A fitted model's guesses for possibly hypothetical materials (not first-principles results)

According to ML-r²SCAN, ordered Hg0.75Mg0.25Te(100) surface [P-43m] has a VBM depth below vacuum of 5.43 eV. At the ML-r²SCAN level, CdPt5Ba4(010) surface [P2/c] shows a surface energy of 0.61 J/m2. According to ML-r²SCAN with HSE06 band edges, Si on Zr's site in Hf7ZrO16 [P-1] (remark: further charges may be stable) has an E(-/0) - E_VBM of 4.67 eV. According to ML-r²SCAN, Ga24Ge5SiO48 [P2/m] has a predicted band-gap energy of 2.86 eV. At the ML-r²SCAN+rVV10 level, Sc4La8Si3As6SeS2 [P-3m1] shows a predicted band-gap energy of 0.00 eV. According to ML-r²SCAN+rVV10, Ge2Te [Cmcm] has a predicted band-gap energy of 0.00 eV. According to ML-r²SCAN, AlIn2Pd3Zr3 [Amm2] has an intraband plasma frequency of 2.57 eV. According to ML-r²SCAN+rVV10 with HSE06 band edges, Ni(001) on top of SnO2(110) has an n-type barrier height of -0.09 eV.